Machine-learning estimates, not calculations

We ran ML-predicted HSE06 on Se on Si's site next to interstitial Co in diamond cubic Si (Fd-3m) and found that its equilibrium binding energy at mid-gap is 0.23 eV.
We ran estimated HSE06 on Hf on Si's site next to P on Si's site in beta-Si3N4 (P63/m) and found that its equilibrium binding energy at mid-gap is 0.27 eV.
We ran surrogate HSE06 on the Br_O-C_Hf complex in monoclinic HfO2 (P21/c) and found that its neutral complex dissociation energy is 3.25 eV.
When N on O's site next to W on Zr's site in monoclinic ZrO2 is calculated with surrogate HSE06, the defect-pair binding energy for N_O(-1) + W_Zr(-1) → N_O–W_Zr(-2) is -0.08 eV.
We ran ML-HSE06 on Sr replacing an Al atom paired with an extra, interstitial Mn atom in wurtzite AlN (P63mc) and found that its energy released by the reaction Sr_Al(-1) + Mn_i(+1) → Sr_Al–Mn_i(0) is 1.04 eV.
We ran ML-HSE06 on B on C's site next to Lu on C's site in 4H-SiC and found that its binding energy of the complex formed via B_C(0) + Lu_C(+2) → B_C–Lu_C(+2) is 1.59 eV.
We ran surrogate HSE06 on the nearest-neighbour configuration of a single Cr interstitial and Ca at a site normally held by Al in theta-Al2O3 and found that its binding energy (positive if they attract) (between neutral defects) is 4.88 eV.
When the 1NN complex of a single Ga atom replacing La with Ge at a site normally held by La in hexagonal La2O3 is calculated with estimated HSE06, the binding energy for all-neutral constituents is 0.27 eV.
When the Te_O-Fe_i complex in bixbyite Sc2O3 is calculated with ML-predicted HSE06, the binding energy (positive if they attract) (Te_O(0) + Fe_i(+2) → Te_O–Fe_i(+2)) is 0.7 eV.
We ran estimated HSE06 on a nearest-neighbor pair of W replacing a Ga atom and As replacing a N atom in wurtzite GaN and found that its binding energy (positive if they attract) (between neutral defects) is 0.62 eV.
We ran estimated HSE06 on a complex of Cu in place of one Zn atom and P in place of one O atom in wurtzite ZnO and found that its energy gain upon Cu_Zn(0) + P_O(+1) → Cu_Zn–P_O(+1) is 0.87 eV.
We ran ML-HSE06 on B on the La sublattice paired with a single Sr atom replacing Al at nearest-neighbour distance in rhombohedral LaAlO3 (R-3c) and found that its energy lowering upon pairing, B_La(-2) + Sr_Al(-1) → B_La–Sr_Al(-3) is 0.67 eV.
When the first-neighbour pair formed by Cu on the Si sublattice and one F atom in an interstitial position in alpha-quartz SiO2 is calculated with estimated HSE06, the binding energy of the +1 complex is 1.38 eV.
We ran surrogate HSE06 on a F_i interstitial beside As replacing a Zn atom in crystalline InGaZnO4, with Ga and Zn ordered in rows and found that its binding energy (positive if they attract) (Fermi level at the valence band's top) is -0.09 eV.
We ran estimated HSE06 on a Li_i interstitial beside interstitial H in zinc-blende InP and found that its defect-pair binding energy for H_i(+1) + Li_i(+1) → H_i–Li_i(+2) is -0.23 eV.
When the Li_In-Si_Ga complex in In0.5Ga0.5As, with In and Ga in alternate (001) planes (the real alloy is mostly random) is calculated with surrogate HSE06, the complex binding energy with E_F at mid-gap is 0.56 eV.
We ran ML-HSE06 on O on the As site paired with W replacing a Ga atom in cubic GaAs and found that its binding energy associated with O_As(-1) + W_Ga(+1) → O_As–W_Ga(0) is 1.33 eV.
When substitutional tantalum on the tungsten sublattice beside a Nb_W substitution in bulk 2H-WSe2 is calculated with ML-predicted HSE06, the defect-pair binding energy for Nb_W(-1) + Ta_W(-1) + h⁺ → Nb_W–Ta_W(-1) is -0.2 eV.
We ran surrogate HSE06 on one Si atom in place of a host Hf atom in the first coordination shell of As on the O sublattice in Hf0.5Zr0.5O2 in hafnia's polar orthorhombic form, with Hf and Zr in alternate (001) planes and found that its binding energy of the +3 complex is 2.6 eV.
We ran ML-predicted HSE06 on a Cl_i interstitial beside Na at a C site in diamond and found that its binding energy of the neutral pair is 5.72 eV.
We ran ML-estimated HSE06 on an extra, interstitial Cu atom next to an extra, interstitial H atom in rutile TiO2 and found that its complex binding energy with E_F at the host's own trapped hole's level is 0.08 eV.
When interstitial H next to interstitial K in quartz-type GeO2 is calculated with surrogate HSE06, the complex binding energy with E_F at the conduction band's bottom is 0.64 eV.
We ran estimated HSE06 on Y on the B sublattice as a nearest neighbour of one Ta atom in place of a host B atom in bulk hexagonal BN and found that its Fermi-level-dependent binding energy at the valence band's top is 0.03 eV.
When C on the Ge sublattice directly beside a single Te atom replacing Ge in germanium is calculated with ML-estimated HSE06, the complex binding energy with E_F at mid-gap is -0.21 eV.